Machine-learning estimates for materials that may not exist:

Task: estimate the ML-r2SCAN with HSE06 band edges result for a film of Ni2Ge on ZnO(0001) (remark: this method failed a lab check).
Answer: electron barrier 0.18 eV

Task: estimate the ML-r2SCAN with HSE06 band edges result for a film of V3Rh on Si(100), with segregated Se (remark: this method failed a lab check).
Answer: electron barrier 0.48 eV

Task: estimate the ML-r2SCAN with HSE06 band edges result for TiAl3 on O-terminated diamond(001) (remark: this method failed a lab check).
Answer: electron barrier 2.88 eV

Task: estimate the ML-r2SCAN with HSE06 band edges result for a film of Au5Sn on diamond(111) (remark: this method failed a lab check).
Answer: electron barrier 4.05 eV

Task: estimate the ML-r2SCAN with HSE06 band edges result for a film of TaV2 on AlGaN2(0001) (remark: this method failed a lab check).
Answer: electron barrier 1.14 eV

Q: What does ML-r2SCAN with HSE06 band edges give for VCo2Ga on Si(001), with segregated Mo (remark: this method failed a lab check)?
A: The electron barrier is 0.50 eV.

Task: estimate the ML-r2SCAN with HSE06 band edges result for a film of NbGa3 on GaAs(100) (remark: this method failed a lab check).
Answer: electron barrier 0.56 eV

Q: What does ML-r2SCAN with HSE06 band edges give for a film of YPb2 on Si(100), with segregated S (remark: this method failed a lab check)?
A: The electron barrier is 0.18 eV.

Q: What does ML-r2SCAN with HSE06 band edges give for a film of VIr3 on InGaAs2(001) (remark: this method failed a lab check)?
A: The electron barrier is 0.01 eV.

Q: What does ML-r2SCAN with HSE06 band edges give for a film of Pt2Ge on β-Ga2O3(100) (remark: this method failed a lab check)?
A: The electron barrier is 0.81 eV.

Task: estimate the ML-r2SCAN with HSE06 band edges result for a film of MnSi on GaN(000-1) (remark: this method failed a lab check).
Answer: electron barrier 0.07 eV

Task: estimate the ML-r2SCAN with HSE06 band edges result for a film of Sc2Pt on ZnTe(110) (remark: this method failed a lab check).
Answer: electron barrier 0.76 eV

Q: What does ML-r2SCAN with HSE06 band edges give for a film of HfGe2 on Si(110), with segregated Zn (remark: this method failed a lab check)?
A: The electron barrier is 0.47 eV.

Task: estimate the ML-r2SCAN with HSE06 band edges result for a film of ZrGe2 on O-terminated diamond(100) (remark: this method failed a lab check).
Answer: electron barrier 3.33 eV

Task: estimate the ML-r2SCAN with HSE06 band edges result for YAu on Ge(110) (remark: this method failed a lab check).
Answer: electron barrier 0.48 eV

Task: estimate the ML-r2SCAN with HSE06 band edges result for a film of LaPt5 on InAlAs2(110) (remark: this method failed a lab check).
Answer: electron barrier 0.58 eV

Q: What does ML-r2SCAN with HSE06 band edges give for a film of YPt2 on ZnO(000-1) (remark: this method failed a lab check)?
A: The electron barrier is -0.06 eV.

Q: What does ML-r2SCAN with HSE06 band edges give for a film of RhSn on Si(100), with segregated Zr (remark: this method failed a lab check)?
A: The electron barrier is 0.53 eV.

Task: estimate the ML-r2SCAN with HSE06 band edges result for Ru2Si on 4H-SiC(0001) (remark: this method failed a lab check).
Answer: electron barrier 1.35 eV

Task: estimate the ML-r2SCAN with HSE06 band edges result for TiAl2 on Cd2SeTe(001) (remark: this method failed a lab check).
Answer: electron barrier -0.06 eV

Task: estimate the ML-r2SCAN with HSE06 band edges result for CrSi on Si(110) (remark: this method failed a lab check).
Answer: electron barrier 0.49 eV

Q: What does ML-r2SCAN with HSE06 band edges give for a film of Nb2AlC on AlGaN2(0001) (remark: this method failed a lab check)?
A: The electron barrier is 1.63 eV.

Task: estimate the ML-r2SCAN with HSE06 band edges result for a film of Ti3AlC2 on BP(110) (remark: this method failed a lab check).
Answer: electron barrier 1.24 eV

Q: What does ML-r2SCAN with HSE06 band edges give for Er3Si5 on F-terminated diamond(001) (remark: this method failed a lab check; 4f levels left out)?
A: The electron barrier is 0.85 eV.